Machine-learning estimates for real and hypothetical materials (not simulated directly).

ML-r2SCAN+rVV10 run on ScSiF6 (#69), calculated at 300 K finished: heat capacity weighted anharmonic linewidth percent of frequency = 3.69